ML estimates for materials that may not exist

Crystal & Symmetry & Functional & Incompressibility K [GPa] \\
\hline
rhombohedral ZnMn$_2$(PO$_4$)$_2$F$_2$ & R3, #146 & ML-r2SCAN+U & 95 \\
hexagonal ScRhAs (scandium rhodium arsenide) & P$\bar{6}$2m, #189 & ML-DFT-r2SCAN & 158 \\
tetragonal Ti-Ni-Ru compound Ti$_5$NiRu$_4$ & P4/mmm, #123 & ML-DFT-r2SCAN & 215 \\
monoclinic Ni$_2$Sn$_9$O$_{13}$ (nickel tin oxide) & C2/m, #12 & ML-DFT-r2SCAN & 54 \\
orthorhombic MnNb$_3$O$_6$ (manganese niobium oxide) & Cmmm, #65 & ML-r2SCAN+U & 204 \\
orthorhombic CeNp$_3$O$_8$ (cerium neptunium oxide) & Cmmm, #65 & ML-r2SCAN+U & 189 \\
tetragonal Pt$_5$TlSi (platinum thallium silicide) & P4/mmm, #123 & ML-DFT-r2SCAN & 210 \\
Mg5ZnAl2 & Cmcm & ML-DFT-r2SCAN & 52 \\
CsKNaBi & P-3m1 & ML-r2SCAN+rVV10 & 14 \\
orthorhombic Mg-Ru-Sn compound Mg$_5$Ru$_6$Sn & Cmmm, #65 & ML-DFT-r2SCAN & 139 \\
hexagonal VInO$_3$ (vanadium indium oxide) & P6$_3$/mmc, #194 & ML-r2SCAN+U & 196 \\
monoclinic Sr-Au-Zn compound Sr$_2$AuZn & C2/m, #12 & ML-DFT-r2SCAN & 30 \\
orthorhombic Mn$_4$VB$_6$ (manganese vanadium boride) & Cmmm, #65 & ML-DFT-r2SCAN & 228 \\
Ca9Zn15Ge8Au12 & P-1 & ML-DFT-r2SCAN & 77 \\
orthorhombic YPd$_5$As$_2$ (yttrium palladium arsenide) & Immm, #71 & ML-DFT-r2SCAN & 133 \\
orthorhombic MnInTaSe$_3$ (manganese indium tantalum selenide) & Cmcm, #63 & ML-DFT-r2SCAN & 30 \\
orthorhombic Ti$_3$GeAl & Cmmm, #65 & ML-DFT-r2SCAN & 126 \\
tetragonal Gd$_2$SnTe (gadolinium tin telluride) & I4$_1$/amd, #141 & ML-r2SCAN+rVV10 & 61 \\
triclinic C$_2$H$_8$ClN$_5$O & P$\bar{1}$, #2 & ML-r2SCAN+rVV10 & 17 \\
monoclinic Ba$_{20}$Nb$_8$O$_{39}$ (barium niobium oxide) & C2, #5 & ML-DFT-r2SCAN & 87 \\
orthorhombic ordered RaTe$_{0.8}$S$_{0.2}$ & Immm, #71 & ML-r2SCAN+rVV10 & 31 \\
monoclinic Co-Pt-Cu compound Co$_4$Pt$_4$Cu & C2/m, #12 & ML-DFT-r2SCAN & 219 \\
orthorhombic La-Ca-Sn compound LaCaSn$_4$ & Cmmm, #65 & ML-DFT-r2SCAN & 48 \\
ZnP16Pd3 & Pm & ML-DFT-r2SCAN & 80 \\